Properties predicted by machine learning for possibly hypothetical materials

Sc5Ta6Al3Pd3Rh5 (space group C2/m) was studied in ML-r²SCAN, where its small-sphere absorption in water over the 700–1350 nm range equals 4.4 μm²/μm³.